Estimated by a model fitted to DFT

crystal  system  functional  remark  transition level above valence band (+1/-1) [eV]
polar orthorhombic HfO2  complex of a Br atom occupying an O site and a C_O substitution  ML-predicted HSE06  shallow levels aren't counted  3.14